Estimates, from a fitted model

For each compound: ML-estimated Debye temperature [kelvin]; ML-estimated highest phonon frequency [cm⁻¹]; ML-estimated formation enthalpy [eV per atom]
HfInSi: 310, 344, -0.52